ML-r2SCAN meta-GGA gives S₀.₅₄Sn₀.₂Se₀.₁₉Sb₀.₀₇ glass (remark: a learned potential made the glass) a static dielectric constant of 12.3.
ML-r2SCAN meta-GGA predicts that Se₀.₆₅In₀.₁₅Ag₀.₁Ge₀.₁ glass (remark: a learned potential made the glass) has a static dielectric constant of 16.1.
ML-r2SCAN meta-GGA gives Ba₀.₅₃Si₀.₄₇O₁.₄₇ glass (remark: a learned potential made the glass) a static dielectric constant of 11.2.
ML-r2SCAN meta-GGA gives Ga₀.₃₃Sn₀.₂₉Ge₀.₂₈W₀.₁O₁.₉₄ glass (remark: a learned potential made the glass) a static dielectric constant of 11.0.
ML-r2SCAN meta-GGA predicts that silicon lanthanum yttrium oxynitride glass (Si₀.₆₄La₀.₃₁Y₀.₀₅O₀.₈₇₂N₀.₆₃₂) (remark: a learned potential made the glass) has a static dielectric constant of 13.9.
ML-r2SCAN meta-GGA gives Si₀.₆₉B₀.₁₄P₀.₁Li₀.₀₇O₁.₈₈ glass (remark: a learned potential made the glass) a static dielectric constant of 4.09.
ML-r2SCAN meta-GGA gives Se₀.₆₅As₀.₂₁Ge₀.₀₇Si₀.₀₇ glass (remark: a learned potential made the glass) a static dielectric constant of 8.6.
ML-r2SCAN meta-GGA gives amorphous Zr47Hf33Pb20 oxide (remark: a learned potential made the glass) a static dielectric constant of 22.2.
ML-r2SCAN meta-GGA predicts that Sn₀.₆₂In₀.₂₅Ge₀.₁₃O₁.₈₈ glass (remark: a learned potential made the glass) has a static dielectric constant of 14.4.
ML-r2SCAN meta-GGA predicts that amorphous As52Zn24Mg24 oxide (remark: a learned potential made the glass) has a static dielectric constant of 9.8.
ML-r2SCAN meta-GGA predicts that Si₀.₅₃B₀.₂₆Ga₀.₂₁O₁.₇₇ glass (remark: a learned potential made the glass) has a static dielectric constant of 4.66.
ML-r2SCAN meta-GGA gives N-C-Si-B glass (25 at.% C, 24 at.% Si and 14 at.% B, balance N, 2.743 g/cc) (remark: a learned potential made the glass) a static dielectric constant of 9.1.
ML-r2SCAN meta-GGA predicts that Sb₀.₃₈Se₀.₃₃Ta₀.₁₉S₀.₁ glass (remark: a learned potential made the glass) has a static dielectric constant of 26.2.
ML-r2SCAN meta-GGA predicts that Hf₀.₉₁Ba₀.₀₉O₁.₉₁ glass (remark: a learned potential made the glass) has a static dielectric constant of 18.1.
ML-r2SCAN meta-GGA gives Si₀.₇₄Ga₀.₂₂In₀.₀₄O₁.₈₇ glass (remark: a learned potential made the glass) a static dielectric constant of 5.04.
ML-r2SCAN meta-GGA gives silicon barium aluminum oxynitride glass (Si₀.₇₉Ba₀.₁₇Al₀.₀₄O₀.₈₄₉N₀.₆₄₁) (remark: a learned potential made the glass) a static dielectric constant of 8.3.
ML-r2SCAN meta-GGA gives Zn₀.₄Ga₀.₂₈Sn₀.₂₁Ge₀.₁₁O₁.₄₆ glass (remark: a learned potential made the glass) a static dielectric constant of 12.7.
ML-r2SCAN meta-GGA predicts that amorphous Hf62Al22Zr16 oxynitride with 30% N (remark: a learned potential made the glass) has a static dielectric constant of 20.9.
ML-r2SCAN meta-GGA gives silicon aluminum oxynitride glass (Si₀.₈₅Al₀.₁₅O₁.₇₈₄N₀.₀₉₄) (remark: a learned potential made the glass) a static dielectric constant of 4.33.
ML-r2SCAN meta-GGA gives Ga₀.₅₁Si₀.₄₉O₁.₇₅ glass (remark: a learned potential made the glass) a static dielectric constant of 6.68.
ML-r2SCAN meta-GGA predicts that Ta₀.₆₈Bi₀.₂₅Si₀.₀₇O₂.₂₁ glass (remark: a learned potential made the glass) has a static dielectric constant of 20.1.
ML-r2SCAN meta-GGA gives amorphous Cr75Ti13Si12 oxide (remark: a learned potential made the glass) a static dielectric constant of 11.2.
ML-r2SCAN meta-GGA gives Se₀.₃₉Zr₀.₃₅Te₀.₂₆ glass (remark: a learned potential made the glass) a static dielectric constant of 22.2.
ML-r2SCAN meta-GGA gives amorphous Te83Si9Mo8 oxide (remark: a learned potential made the glass) a static dielectric constant of 21.6.
ML-r2SCAN meta-GGA gives Sn₀.₄₁Al₀.₃₇Ge₀.₂₂O₁.₈₁ glass (remark: a learned potential made the glass) a static dielectric constant of 11.3.
ML-r2SCAN meta-GGA predicts that Si₀.₅₈Mg₀.₄₂O₁.₅₈ glass (remark: a learned potential made the glass) has a static dielectric constant of 6.36.
ML-r2SCAN meta-GGA predicts that S₀.₅₃Te₀.₂₆Ge₀.₂₁ glass (remark: a learned potential made the glass) has a static dielectric constant of 10.0.
ML-r2SCAN meta-GGA gives silicon lanthanum oxynitride glass (Si₀.₉₆La₀.₀₄O₁.₅₁₅N₀.₃₁) (remark: a learned potential made the glass) a static dielectric constant of 5.24.
ML-r2SCAN meta-GGA gives P₀.₉₃Te₀.₀₇O₂.₄₆ glass (remark: a learned potential made the glass) a static dielectric constant of 6.38.
ML-r2SCAN meta-GGA predicts that amorphous silicon barium magnesium oxynitride (Ba/(Si+Ba+Mg) = 0.32, Mg/(Si+Ba+Mg) = 0.18, N/(N+O) = 0.15) (remark: a learned potential made the glass) has a static dielectric constant of 10.3.
ML-r2SCAN meta-GGA predicts that calcium silicon oxynitride glass (Ca₀.₅₁Si₀.₄₉O₀.₆₈₄N₀.₅₃₇) (remark: a learned potential made the glass) has a static dielectric constant of 11.5.
ML-r2SCAN meta-GGA gives Zr₀.₉Lu₀.₁O₁.₉₅ glass (remark: a learned potential made the glass) a static dielectric constant of 23.2.